Machine-learning estimates, not calculations

Q: What does estimated r2SCAN+rVV10 give for Pm-3m ScAl3(100) on Pm-3m BaMoO3(100)?
A: The ideal work of separation (W_sep) is 2.9 J m-2.

Q: What does estimated r2SCAN+rVV10 give for a Ni3Se2 (10-11)/tetragonal MoO2 (100) junction?
A: The ideal work of separation (W_sep) is 0.5 J m-2.

Task: estimate the estimated r2SCAN+rVV10 result for an IrO2 (110)/KMgF3 (100) junction (remark: this method failed a lab check: work of separation).
Answer: ideal work of separation (W_sep) 1.3 J m-2

Task: estimate the estimated r2SCAN+rVV10 result for an IrGe (101)/Sb2Te3 (0001) junction (remark: this method failed a lab check: work of separation).
Answer: ideal work of separation (W_sep) 1.1 J m-2

Task: estimate the estimated r2SCAN+rVV10 result for a TbHg (100)/CuCrO2 (1-102) junction (remark: this method failed a lab check: work of separation).
Answer: ideal work of separation (W_sep) 2.4 J m-2

Q: What does estimated r2SCAN+rVV10 give for a CoSn (20-21)/K2SnCl6 (100) junction (remark: this method failed a lab check: work of separation)?
A: The ideal work of separation (W_sep) is 0.4 J m-2.

Q: What does estimated r2SCAN+rVV10 give for a Hf5Ge3 (0001)/Ta2C (0001) junction?
A: The ideal work of separation (W_sep) is 4.3 J m-2.

Q: What does estimated r2SCAN+rVV10 give for a hexagonal NbN (10-12)/InAs (110) junction (remark: this method failed a lab check: work of separation)?
A: The ideal work of separation (W_sep) is 2.5 J m-2.

Task: estimate the estimated r2SCAN+rVV10 result for Fm-3m ZrN(100) on Fm-3m Al(100).
Answer: ideal work of separation (W_sep) 1.8 J m-2

Q: What does estimated r2SCAN+rVV10 give for a GdSb (100)/Bi4Se3 (0001) junction?
A: The ideal work of separation (W_sep) is 0.7 J m-2.

Task: estimate the estimated r2SCAN+rVV10 result for a Zn (0001)/W5Si3 (110) junction.
Answer: ideal work of separation (W_sep) 2.9 J m-2

Task: estimate the estimated r2SCAN+rVV10 result for a CoAl (110)/SrAgP (10-10) junction (remark: this method failed a lab check: work of separation).
Answer: ideal work of separation (W_sep) 1.3 J m-2

Task: estimate the estimated r2SCAN+rVV10 result for Immm Nb3B4(001) on I4/mmm MoSi2(001).
Answer: ideal work of separation (W_sep) 4.8 J m-2

Q: What does estimated r2SCAN+rVV10 give for a NbO (100)/hexagonal Co (0001) junction?
A: The ideal work of separation (W_sep) is 4.5 J m-2.

Task: estimate the estimated r2SCAN+rVV10 result for a NbC (100)/hexagonal C (0001) junction.
Answer: ideal work of separation (W_sep) 0.6 J m-2

Task: estimate the estimated r2SCAN+rVV10 result for a NbTe2 (20-1)/tetragonal MoO2 (100) junction.
Answer: ideal work of separation (W_sep) 0.4 J m-2

Task: estimate the estimated r2SCAN+rVV10 result for Pm-3m ZrRu(100) on Pm-3m PbTiO3(110) (remark: this method failed a lab check: work of separation).
Answer: ideal work of separation (W_sep) 3.4 J m-2

Task: estimate the estimated r2SCAN+rVV10 result for a PrMg (100)/ZrRu (100) junction.
Answer: ideal work of separation (W_sep) 3.6 J m-2

Task: estimate the estimated r2SCAN+rVV10 result for P213 RhSi(110) on Pm-3m TiRe(110).
Answer: ideal work of separation (W_sep) 4.2 J m-2

Q: What does estimated r2SCAN+rVV10 give for a V (110)/BaCu2Se2 (001) junction (remark: this method failed a lab check: work of separation)?
A: The ideal work of separation (W_sep) is 3.3 J m-2.

Q: What does estimated r2SCAN+rVV10 give for Fd-3m HfW2(100) on I4/mmm NbGa3(001)?
A: The ideal work of separation (W_sep) is 4.9 J m-2.

Q: What does estimated r2SCAN+rVV10 give for a Ni2Ge (100)/ThO2 (111) junction (remark: this method failed a lab check: work of separation)?
A: The ideal work of separation (W_sep) is 1.3 J m-2.

Task: estimate the estimated r2SCAN+rVV10 result for a Sn (101)/NiSi2 (111) junction.
Answer: ideal work of separation (W_sep) 1.4 J m-2

Q: What does estimated r2SCAN+rVV10 give for a CaAg (010)/HoMg (100) junction?
A: The ideal work of separation (W_sep) is 1.3 J m-2.

Q: What does estimated r2SCAN+rVV10 give for a Nb3B2 (111)/YGe (111) junction?
A: The ideal work of separation (W_sep) is 3 J m-2.

Q: What does estimated r2SCAN+rVV10 give for a HoS (100)/HfGe2 (001) junction?
A: The ideal work of separation (W_sep) is 1.5 J m-2.

Q: What does estimated r2SCAN+rVV10 give for a Sr (10-10)/VNi3 (112) junction?
A: The ideal work of separation (W_sep) is 2.3 J m-2.

Task: estimate the estimated r2SCAN+rVV10 result for P63/mmc Sr(10-10) on R-3m RbHoSe2(0001) (remark: this method failed a lab check: work of separation).
Answer: ideal work of separation (W_sep) 0.8 J m-2

Q: What does estimated r2SCAN+rVV10 give for a Nb3Pt (111)/CaO2H2 (0001) junction (remark: this method failed a lab check: work of separation)?
A: The ideal work of separation (W_sep) is 1.2 J m-2.

Task: estimate the estimated r2SCAN+rVV10 result for a tetragonal ZrO2 (001)/CaF2 (110) junction.
Answer: ideal work of separation (W_sep) 1 J m-2

Q: What does estimated r2SCAN+rVV10 give for R-3m La2GeI2(0001) on P42/mnm MgH2(101)?
A: The ideal work of separation (W_sep) is 0.2 J m-2.

Task: estimate the estimated r2SCAN+rVV10 result for an YMg (100)/MgCl2 (0001) junction (remark: this method failed a lab check: work of separation).
Answer: ideal work of separation (W_sep) 0.3 J m-2